These calculated values have been blurred a little, so none is exact

Within approximate HSE06, one In atom in place of a host Hf atom and a single Y atom replacing Hf side by side in m-HfO2 is found to have a binding energy (positive if they attract) (In_Hf(-1) + Y_Hf(-1) → In_Hf–Y_Hf(-2)) of -0.3 eV.
Within approximate HSE06, substitutional germanium on the zirconium sublattice paired with niobium on the zirconium site in monoclinic ZrO2 (space group P21/c) is found to have a binding energy (positive if they attract) (Ge_Zr(0) + Nb_Zr(+1) → Ge_Zr–Nb_Zr(+1)) of 0.33 eV.
The 1NN complex of a single Y atom replacing Al with the Al vacancy in α-Al2O3 was studied in approximate HSE06 (remark: Y_Al–v_Al(+1) can rearrange into a lower defect; the host may rearrange around Y_Al–v_Al(+1); Y_Al–v_Al can rearrange into a lower defect; the host may rearrange around v_Al(+1); v_Al can rearrange into a lower defect), where its binding energy associated with Y_Al(0) + v_Al(+1) → Y_Al–v_Al(+1) equals 0.62 eV.
Within approximate HSE06, Sn_Si + V_Si complex [0] in 4H-SiC (unpaired electrons: 2) is found to have a migration enthalpy (within the (0 0 1) plane) of 6.54 eV.